Machine-learning estimates, not calculations

crystal, symmetry, system, functional, remark, result
zinc-blende indium phosphide, -, "S_i migration, 2+ charge state", ML-predicted r2SCAN meta-GGA, -, migration barrier 1.21 eV
zircon-type hafnium silicate, -, Ni_Si-F_O, ML-predicted HSE06 hybrid DFT, -, E_bind for neutral defects (positive = bound) 5.54 eV
monoclinic hafnium oxide, -, Lu_Hf-Cu_Hf, ML-predicted HSE06 hybrid DFT, shallow levels aren't counted, (-1/-2) double acceptor level above the valence band 1.41 eV
diamond (carbon), -, F_i-Si_C, estimated HSE06 hybrid DFT, shallow levels aren't counted, (0/-1) acceptor level above the valence band 0.77 eV
diamond cubic Si, Fd-3m, interstitial N next to interstitial Na, ML-HSE06 hybrid DFT, shallow levels aren't counted, (+1/0) donor level below the conduction band 0.88 eV
θ-alumina, -, "O-vacancy-assisted migration of O-site As, 1+ charge state", ML-estimated r2SCAN meta-GGA, -, migration barrier 2.83 eV
bixbyite indium oxide, -, C_O-Ag_In, ML-estimated HSE06 hybrid DFT, -, E_bind for Ag_In[-2] + C_O[+4] → (Ag_In-C_O)[+2] (positive = bound) 3.8 eV
wurtzite aluminum nitride, -, V_Al-V_Al, estimated HSE06 hybrid DFT, -, E_bind for V_Al[0] + V_Al[0] → (V_Al-V_Al)[0] (positive = bound) 0.84 eV
beta-silicon nitride, -, H_i-Ca_Si, estimated HSE06 hybrid DFT, -, E_bind for Fermi level at the conduction band minimum (positive = bound) -0.7 eV
IGZO (InGaZnO4), P2/m, "Li_Zn-Al_In, an ordered alloy", estimated HSE06 hybrid DFT, -, E_bind for Al_In[0] + Li_Zn[-1] → (Al_In-Li_Zn)[-1] (positive = bound) 0.03 eV
wurtzite gallium nitride, -, Y_Ga-Si_Ga, surrogate HSE06 hybrid DFT, -, E_bind for Si_Ga[+1] + Y_Ga[0] → (Si_Ga-Y_Ga)[+1] (positive = bound) 0.14 eV
4H-silicon carbide, -, Li_i-Al_C, ML-HSE06 hybrid DFT, -, E_bind for Al_C[+1] + Li_i[+1] → (Al_C-Li_i)[+2] (positive = bound) 0.32 eV
anatase titanium dioxide, -, Nb_Ti-Mg_Ti, ML-predicted HSE06 hybrid DFT, shallow levels aren't counted, (+2/+1) double donor level above the valence band 0.71 eV
alpha-quartz silica, P3221, Mg_Si-Lu_Si, ML-estimated HSE06 hybrid DFT, shallow levels aren't counted, (-2/-3) triple acceptor level above the valence band 4.91 eV
bulk 2H-tungsten diselenide, -, "Ca_i migration, 2+ charge state", estimated r2SCAN meta-GGA, -, migration barrier 1.46 eV
α-beryllium oxide, -, Te_O-B_Be, estimated HSE06 hybrid DFT, shallow levels aren't counted, (-3/-4) transition level above the valence band 9.03 eV
cubic scandium oxide, -, Zr_Sc-Ge_Sc, estimated HSE06 hybrid DFT, shallow levels aren't counted, (+2/0) transition level below the conduction band 1.96 eV
ordered ferroelectric Hf0.5Zr0.5O2, -, "Bi_i migration, 3+ charge state", ML-r2SCAN meta-GGA, -, migration barrier 1.85 eV
α-germanium, -, Ge_i-As_Ge, ML-HSE06 hybrid DFT, -, E_bind for As_Ge[+1] + Ge_i[0] + e⁻ → (As_Ge-Ge_i)[0] (positive = bound) 0.52 eV
ZrO2, P42/nmc, "Ga migration by the interstitial mechanism, tetragonal, charge +3", ML-r2SCAN meta-GGA, -, migration barrier 1.99 eV
zinc-blende gallium arsenide, -, "As-vacancy-assisted migration of As-site F, 3+ charge state", estimated HSE06 hybrid DFT, -, migration barrier 2.26 eV
alpha-quartz germanium dioxide, -, Cl_i-Al_Ge, ML-predicted HSE06 hybrid DFT, shallow levels aren't counted, (+1/0) donor level above the valence band 0.7 eV
ZnSe, F-43m, "In migration by the interstitial mechanism, zinc-blende, charge +1", surrogate r2SCAN meta-GGA, -, migration barrier 1 eV
rhombohedral lanthanum aluminate, -, "Si_i migration, 4+ charge state", ML-estimated r2SCAN meta-GGA, -, migration barrier 2.58 eV